Machine-learning estimates, not calculations

With estimated r2SCAN+rVV10, we obtain for monoclinic TaSe₃ (001)/tetragonal Ba₂CaWO₆ (112) (remark: this method failed a lab check: work of separation) a work of separation of 0.6 J/m².
With estimated r2SCAN+rVV10, we obtain for hexagonal Ti (0001)/monoclinic InNbO₄ (110) (remark: this method failed a lab check: work of separation) a work of separation of 3.9 J/m².